* Au(Os) alloy at 900 K: ML-r²SCAN free energy of segregation to grain boundaries -0.10 eV
* amorphous Ba49Al26Zr16Si9 oxide: ML-r²SCAN (remark: a learned potential made the glass) static dielectric constant 13.5
* F-43m NiMnSb(111) on Fm-3m HfO2(111): ML-r2SCAN+rVV10 with HSE06 band edges (remark: this method failed a lab check) electron barrier 1.47 eV
* monoclinic Mn1 Nd1 O6 Ru1 Sr1 [P21]: ML-r2SCAN+U bulk modulus 161 GPa